At the ML-HSE06 + spin-orbit coupling level, an In0.875Ga0.125As/Al0.5625Ga0.4375As0.125Sb0.875 heterostructure on GaSb(110) (remark: this method failed a lab check) shows a conduction band offset Ec(second layer) − Ec(first layer) of 1.37 eV.